Estimated by a model fitted to DFT

With ML-predicted r²SCAN+rVV10, we obtain for hexagonal zinc oxide (10-10) with a cubic lanthanum tristannide (100) overlayer (remark: this method failed a lab check: work of separation) a work of separation per unit area of 1.6 J/m².
With ML-predicted r²SCAN+rVV10, we obtain for Pna21 CdP2(100) on P42/nmc HfO2(100) a work of separation per unit area of 0.97 J/m².